Estimated by a model fitted to DFT

| crystal | theory | remark | ideal work of separation [J m-2] |
|---|---|---|---|
| CuAu-type NbIr(101)/rhombohedral Ga2O3(0001) interface | ML-r2SCAN+rVV10 | this method failed a lab check: work of separation | 2.51 |
| Pt(001) in contact with WSi2(101) (molybdenum disilicide type) | ML-r2SCAN+rVV10 | this method has passed no lab check, and failed one on pairs that react | 4.76 |
| R-3 ZnPdF6(0001) on Fm-3m SrCl2(111) | ML-r2SCAN+rVV10 | - | 0.39 |
| cubic NiMnSb(110)/body-centered cubic W(110) interface | ML-r2SCAN+rVV10 | - | 3.72 |
| B1 MgO(100)/hexagonal InN(10-10) interface | ML-r2SCAN+rVV10 | - | 1.19 |
| orthorhombic WTe2(001)/P-Ti3AlC(100) interface | ML-r2SCAN+rVV10 | - | 1.04 |
| 413 MAX phase AlTi4N3(0001)/rhombohedral SrCN2(01-12) interface | ML-r2SCAN+rVV10 | this method failed a lab check: work of separation | 1.27 |
| P63/mmc NbSe2(0001) on I4/mmm Ca4As2O(101) | ML-r2SCAN+rVV10 | this method failed a lab check: work of separation | 0.93 |
| cubic Fe(100)/rutile-type IrO2(101) interface | ML-r2SCAN+rVV10 | - | 3.96 |
| NaCl-type InTe(100)/L12 PaIr3(110) interface | ML-r2SCAN+rVV10 | - | 2.56 |
| Pd(001) in contact with LaInO3(010) (orthorhombic perovskite type) | ML-r2SCAN+rVV10 | this method failed a lab check: a work of adhesion's change between two substrates | 2.06 |
| tetragonal TaMoN(001)/tetragonal Ta2Ni(211) interface | ML-r2SCAN+rVV10 | - | 3.03 |
| I41md TaP(103) on Fm-3m Rb2S(110) | ML-r2SCAN+rVV10 | this method failed a lab check: work of separation | 0.74 |
| rhombohedral Ni3S2(01-12)/Cu3Au-type HfIr3(110) interface | ML-r2SCAN+rVV10 | - | 4.56 |
| monoclinic BiSe2(100)/rhombohedral Ba3W2O9(01-12) interface | ML-r2SCAN+rVV10 | - | 0.38 |
| face-centered cubic Pd(110)/rhombohedral Ca2PI(0001) interface | ML-r2SCAN+rVV10 | this method failed a lab check: work of separation | 1.04 |
| trigonal SnS2(0001)/tetragonal PbF4(001) interface | ML-r2SCAN+rVV10 | - | 0.25 |
| rhombohedral As(0001)/antifluorite Rh2P(111) interface | ML-r2SCAN+rVV10 | - | 1.74 |
| cubic PtSn2(111)/MoSi2-type OsAl2(110) interface | ML-r2SCAN+rVV10 | this method failed a lab check: work of separation | 2.21 |
| hexagonal Cr2AlC(0001)/cubic LiBr(110) interface | ML-r2SCAN+rVV10 | this method failed a lab check: work of separation | 0.82 |
| tetragonal BaO2(110)/antifluorite Na2Te(110) interface | ML-r2SCAN+rVV10 | - | 0.33 |
| NaCl-type InTe(111)/tetragonal TiAl3(112) interface | ML-r2SCAN+rVV10 | - | 1.27 |
| hexagonal NbN(10-11)/tetragonal Zr5Te4(110) interface | ML-r2SCAN+rVV10 | - | 2.35 |
| trigonal Ag2F(01-11)/A15 W(111) interface | ML-r2SCAN+rVV10 | - | 3.34 |
| tetragonal YSi2(001)/orthorhombic Sr2Nb2O7(010) interface | ML-r2SCAN+rVV10 | this method failed a lab check: work of separation | 0.52 |
| R-3m Bi2Te2S(0001) on Pnma CuSbS2(100) | ML-r2SCAN+rVV10 | - | 0.28 |
| Pm-3m ZrIr3(100) on R-3m TlBiS2(10-11) | ML-r2SCAN+rVV10 | this method failed a lab check: work of separation | 2.48 |
| hexagonal Hf5Al3N(0001)/body-centered cubic Ta(100) interface | ML-r2SCAN+rVV10 | - | 4.22 |
| rock-salt ThGe(100)/rutile-type IrO2(100) interface | ML-r2SCAN+rVV10 | - | 3.59 |
| I4/mmm MoSi2(110) on P-6m2 TaN(10-11) | ML-r2SCAN+rVV10 | - | 4.29 |
| Sr(111) on MgF2(110) (rutile structure) | ML-r2SCAN+rVV10 | this method failed a lab check: a work of adhesion's change between two substrates | 0.51 |
| cubic LaMg(100)/tetragonal MgSiAs2(101) interface | ML-r2SCAN+rVV10 | this method failed a lab check: work of separation | 2.35 |